Estimated by a model fitted to DFT

## beta-Ga2O3 (space group C2/m), Te on O's site next to interstitial Be
estimated HSE06 hybrid DFT results
remark: shallow levels aren't counted
(4+/2+) charge transition level above the VBM: 1.1 eV

## theta-aluminium oxide (space group C2/m, #12), rhenium–vacancy complex (Re(Al)–V(Al))
surrogate HSE06 hybrid DFT results
remark: shallow levels aren't counted
(2+/+) charge transition level below the CBM: 6.38 eV